Compound; Space group; System; Functional; Remark; Result
TiTa₂O₇; P2₁/c; -; ML-r2SCAN+rVV10; -; estimated band gap 2.86 eV
Pt3Ru on amorphous HfO2; -; -; ML-r2SCAN; a learned potential made the glass; unrelaxed work of separation 1.64 J/m²
ZnSn2O5; Cmcm; Ca on Sn's site; ML-r2SCAN with HSE06 band edges; further charges may be stable; transition level above valence band (+1/0) 0.50 eV
Ag₂BaS₂(10-11)/ScN(100); -; -; ML-r2SCAN+rVV10 with HSE06 band edges; -; valence offset (film less substrate) -0.69 eV